Cs$_3$KO$_5$Ru$_2$ in Cm; ML-r²SCAN+rVV10; energy separation between the two lowest conduction bands 0.07 eV
AgBr$_5$LaNa in C2/c; ML-r²SCAN+rVV10; energy separation between the two lowest conduction bands 0.03 eV
Br$_5$Cs$_2$KMg in Immm; ML-r²SCAN+rVV10; energy separation between the two lowest conduction bands 1.02 eV
Br$_5$H$_7$Mg$_6$ in Amm2; ML-r²SCAN+rVV10; energy separation between the two lowest conduction bands 0.42 eV
Dy$_2$Na$_3$Te$_6$Y in C2/m; ML-r²SCAN+rVV10; energy separation between the two lowest conduction bands 0.28 eV
MgO$_8$S$_2$Sn in P$\bar{3}$m1; ML-DFT (r2SCAN); energy separation between the two lowest conduction bands 0.83 eV
F$_8$GaHgSc in C2/m; ML-r²SCAN+rVV10; energy separation between the two lowest conduction bands 2.07 eV
K2BaUSe4 in P2/m; ML-r²SCAN+rVV10; energy separation between the two lowest conduction bands 0.41 eV
NaNbO$_8$P$_2$ in C2/c; ML-DFT (r2SCAN); energy separation between the two lowest conduction bands 0.04 eV
LiLaMgSeO6 in P21/m; ML-DFT (r2SCAN); energy separation between the two lowest conduction bands 0.70 eV
C18H16P2O2S2 in P-1; ML-r²SCAN+rVV10; energy separation between the two lowest conduction bands 0.11 eV
BaCd$_2$K$_2$S$_4$ in C2/m; ML-r²SCAN+rVV10; energy separation between the two lowest conduction bands 1.06 eV
Pb4Zr3TiO12 in Cm; ML-DFT (r2SCAN); energy separation between the two lowest conduction bands 0.25 eV
C12H8CdN2O5 in P-1; ML-r²SCAN+rVV10; energy separation between the two lowest conduction bands 0.08 eV
Sr3BaGe2 in Ibam; ML-DFT (r2SCAN); energy separation between the two lowest conduction bands 0.40 eV
Li3TlTiS4 in P-43m; ML-r²SCAN+rVV10; energy separation between the two lowest conduction bands 0.06 eV